# Predictions of a model fitted to DFT for materials that may not exist (not first-principles results)

ML-DFT-PBEsol predicts that triclinic Ta15Al4Pt3C8 [P-1, #2] has a B_0 of 235 GPa.
ML-DFT-r2SCAN gives monoclinic Ti4BN2 [C2/m, #12] a formation energy of -1.40 eV/atom.
ML-DFT-r2SCAN predicts that V_{O}[0] in rhombohedral Cu4RuO6 [R-3c, #167] (O-rich chemical potentials) has an energy of formation of 2.72 eV.
ML-DFT-r2SCAN predicts that the Cu–Eu antisite pair in orthorhombic EuCuP [Pnma, #62] (charge: 0) has a defect formation energy E_form of a closely spaced antisite pair of 3.30 eV.
ML-DFT-r2SCAN gives hexagonal Y10Al5Cr6W9 [P-6m2, #187] a formation energy of -0.04 eV/atom.
ML-HSE06 with spin–orbit coupling gives the In0.0625Al0.3125Ga0.625Sb–GaSb heterointerface on GaSb(001) (remark: this method failed a lab check) a conduction band discontinuity ΔE_c (positive if higher in GaSb) of -0.25 eV.
ML-DFT-r2SCAN predicts that a-Zr33Si67 (at.%) (remark: a learned potential made the glass) has a formation energy of -0.38 eV/atom.
ML-DFT-HSE06 gives Fr2LiYI6 [Fm-3m] an electronic dielectric constant of 3.68.
ML-DFT-HSE06 gives Lu2OBr4 [P-1] a predicted electronic band gap of 5.01 eV.
ML-DFT-r2SCAN gives a-Si74C26 (ρ = 2.539 g/cm³) (remark: a learned potential made the glass) a DC dielectric constant of 17.7.
ML-r2SCAN+rVV10 predicts that orthorhombic CsBeCrSe3 [Cmcm, #63] has a B_0 of 38.4 GPa.
ML-r2SCAN+rVV10 predicts that a-(ZnO)0.726(Y2O3)0.217(Ta2O5)0.057 (remark: a learned potential made the glass) has a formation energy of -2.60 eV/atom.
ML-r2SCAN+rVV10 with HSE06 band edges gives I4/m Nb5Se4(100) on Fm-3m GeTe(110) (remark: this method failed a lab check) an n-type SBH of 0.19 eV.
ML-DFT-HSE06 predicts that triclinic Y13H16O2 [P-1, #2] has a predicted electronic band gap of 0.00 eV.
ML-r2SCAN+rVV10 predicts that the (-211) surface of Li4Mg2SiSnTe2Se2 [P-1] has an E_surf of 0.45 J/m2.
ML-r2SCAN+rVV10 gives a-Fe31In21Se48 (at.%) (remark: a learned potential made the glass) a modulus of elasticity of 37.9 GPa.